Predictions of a model fitted to DFT for real and hypothetical materials (not simulated directly)

* orthorhombic Zr2ScN3F2 (Cmcm, no. 63): ML-r²SCAN phonon cut-off frequency ν_max 805 cm^-1
* tetragonal CuPd6Y (P4/mmm, no. 123): ML-r²SCAN phonon cut-off frequency ν_max 220 cm^-1
* tetragonal Ac2O3 (actinium(III) oxide) (P-421c, no. 114): ML-r²SCAN phonon cut-off frequency ν_max 530 cm^-1
* tetragonal Rh2Ru3Ag15 (I4/mmm, no. 139): ML-r²SCAN phonon cut-off frequency ν_max 210 cm^-1
* rhombohedral GaIrSr2 (R3m, no. 160): ML-r²SCAN phonon cut-off frequency ν_max 206 cm^-1
* monoclinic Ni5Ca2Si8O22F2 (C2/m, no. 12): ML-r²SCAN phonon cut-off frequency ν_max 1168 cm^-1
* orthorhombic NiBaH4 (Immm, no. 71): ML-r²SCAN phonon cut-off frequency ν_max 1845 cm^-1
* hexagonal Cr3Sr5O12Cl (P63, no. 173): ML-r2SCAN+U phonon cut-off frequency ν_max 898 cm^-1